Approximate values from a learned model for real and hypothetical materials (not calculations)

When CrN(100) [Fm-3m]/CaS(100) [Fm-3m] is calculated with ML-r²SCAN+rVV10 with HSE06 band edges, the valence band lineup (CrN measured from CaS) is 1.19 eV. We ran ML-r²SCAN+rVV10 with HSE06 band edges on LiBr(110) [Fm-3m]/GaSb(110) [F-43m] and found that its valence band lineup (LiBr measured from GaSb) is -3.29 eV. We ran ML-r²SCAN+rVV10 with HSE06 band edges on CaSO$_4$(010) [Cmcm]/AlGa$_3$N$_4$(010) [Cm] [wurtzite (11-20)] and found that its valence band lineup (CaSO$_4$ measured from AlGa$_3$N$_4$) is -2.38 eV. We ran ML-r²SCAN+rVV10 with HSE06 band edges on TbNiSb(110) [F-43m]/InP(110) [F-43m] (remark: 4f levels left out) and found that its valence band lineup (TbNiSb measured from InP) is 0.98 eV. We ran ML-r²SCAN+rVV10 with HSE06 band edges on CdS(110) [F-43m]/MgGeP$_2$(001) [I-42d] and found that its valence band lineup (CdS measured from MgGeP$_2$) is -0.84 eV. When WSe2(0001) (P63/mmc) on RbLaS2(0001) (R-3m) is calculated with ML-r²SCAN+rVV10 with HSE06 band edges, the valence band lineup (WSe$_2$ measured from RbLaS$_2$) is -0.69 eV. We ran ML-r²SCAN+rVV10 with HSE06 band edges on SnSe$_2$(0001) [P-3m1]/RbLuO$_2$(0001) [R-3m], lattice match 2 and found that its valence band lineup (SnSe$_2$ measured from RbLuO$_2$) is -0.45 eV. When Li2Se(110) (Fm-3m) on Ag2BaSnSe4(010) (I222) is calculated with ML-r²SCAN+rVV10 with HSE06 band edges, the valence band lineup (Li$_2$Se measured from Ag$_2$BaSnSe$_4$) is -1.50 eV.